Machine-learning estimates, not calculations

We ran surrogate HSE06 on substitutional Lu on the Zr sublattice paired with Mg in place of one Zr atom in monoclinic ZrO2 and found that its pair binding energy for a Fermi level at mid-gap is -0.27 eV. When substitutional Zr on the Hf site next to one Na atom in place of a host Hf atom in monoclinic HfO2 (P21/c) is calculated with ML-predicted HSE06 (remark: shallow levels aren't counted), the CBM-referenced depth of ε(0/-1) is 4.84 eV. When a Cu interstitial beside B replacing a Si atom in 4H-SiC is calculated with surrogate HSE06, the binding energy of the 0 complex is 1.47 eV. We ran ML-HSE06 on interstitial C next to interstitial N in theta-Al2O3 (C2/m) (remark: shallow levels aren't counted) and found that its ε(+3/+2) above the valence band maximum is 0.34 eV.